# Properties predicted by machine learning for real and hypothetical materials (not calculations)

With ML-r²SCAN+rVV10, we obtain for C24H24MnN6O8S2 [P-1] a hole effective mass of 22.1 m0.

Calculations on Y₂MnSe₄ [Cmcm, No. 63] with ML-r²SCAN+rVV10 yield a hole effective mass of 1.22 m0.

Calculations on caesium pentafluorotellurate(IV) [Pnma, No. 62] with ML-r²SCAN yield a hole effective mass of 10.3 m0.

With ML-r²SCAN+rVV10, we obtain for RbBiCl₄ [C2/c, No. 15] a hole effective mass of 4.9 m0.

Calculations on GaB₃₁N₃₂ [P4̄3m, No. 215] (carriers: holes) with ML-HSE06 with spin-orbit coupling where it matters, averaged at 300 K, over all directions yield an average hole effective mass (HSE06) of 0.95 m0.

Calculations on SrAg₂Se₂ [I4/mmm, No. 139] with ML-r²SCAN yield a hole effective mass of 0.74 m0.

With ML-r²SCAN+rVV10, we obtain for (AsF₄)(AlF₄) [Pbcm, No. 57] a hole effective mass of 15.8 m0.

Calculations on strontium gallate [Fd3̄m, No. 227] with ML-r²SCAN+rVV10, averaged at 300 K yield an average effective mass of holes of 3.5 m0.